Estimated by a model fitted to DFT

Im-3m Ir3Ge7(100) on P-6m2 LiPd(10-10) by surrogate r²SCAN+rVV10 -> work of separation 3.01 J m-2
Ta$_2$Si(211) on a CrB(111) substrate by surrogate r²SCAN+rVV10 -> work of separation 4.78 J m-2
AgMg(110)/rock salt-structured KBr(110) by surrogate r²SCAN+rVV10 (remark: this method failed a lab check: a work of adhesion's change between two substrates) -> work of separation 0.33 J m-2
P21/c MoO2(010) on P63/mmc Ti3Al(10-10) by surrogate r²SCAN+rVV10 -> work of separation 4.24 J m-2